Estimated by a model fitted to DFT

ZnTe (111)B/InP (111)A by ML-estimated r2SCAN+rVV10 => interfacial work of separation 1.6 J/m²